- Be3Pt/amorphous ZrO2: ML-DFT (r2SCAN) (remark: a learned potential made the glass; this method failed a lab check) EWF 3.8 eV
- largely disordered BeTa/amorphous HfSiO4: ML-DFT (r2SCAN) (remark: a learned potential made the glass; this method failed a lab check) EWF 4.0 eV